Surrogate-model predictions

surrogate r2SCAN+rVV10 gives the cubic AlP(110)/orthorhombic K2SO4(001) interface a work of separation of 0.52 J/m².
surrogate r2SCAN+rVV10 gives the orthorhombic TiB(101)/cubic Na(110) interface a work of separation of 1.42 J/m².
surrogate r2SCAN+rVV10 gives the cubic ZrB12(100)/cubic V3Si(100) interface a work of separation of 4.42 J/m².
surrogate r2SCAN+rVV10 predicts that the hexagonal MoP(0001)/cubic C(111) interface (remark: this method failed a lab check: work of separation) has a work of separation of 6.03 J/m².
surrogate r2SCAN+rVV10 gives Pm-3n W(100) on Cmc21 Rb2Se3(010) (remark: this method failed a lab check: work of separation) a work of separation of 1.83 J/m².
surrogate r2SCAN+rVV10 gives F-43m GaN(110) on P4/nmm PrOI(001) a work of separation of 0.29 J/m².
surrogate r2SCAN+rVV10 predicts that the tetragonal Ir3Si(001)/monoclinic HfZrO4(001) [ferroelectric hafnia (100)] interface (remark: this method failed a lab check: work of separation) has a work of separation of 1.9 J/m².
surrogate r2SCAN+rVV10 predicts that the trigonal PdTe2(0001)/rhombohedral Bi(0001) interface has a work of separation of 0.46 J/m².
surrogate r2SCAN+rVV10 gives the cubic Ca(100)/monoclinic TiO(20-1) interface a work of separation of 1.57 J/m².
surrogate r2SCAN+rVV10 gives P-3m1 SiTe2(0001) on Pm-3m CoAl(110) a work of separation of 1.64 J/m².
surrogate r2SCAN+rVV10 predicts that P6/mmm TaB2(0001) on P-3m1 CaCd2Sb2(0001) (remark: this method failed a lab check: work of separation) has a work of separation of 2.38 J/m².
surrogate r2SCAN+rVV10 gives the hexagonal Pd2Si(10-10)/cubic Bi2Ir2O7(111) interface a work of separation of 2.4 J/m².